Nominal ML-estimated linear thermal expansion coefficient of C2 Cr1 Na1 O6: 14.2 10⁻⁶/K

Nominal ML-estimated linear thermal expansion coefficient of K1 Li1 O3 Ti1: 17.1 10⁻⁶/K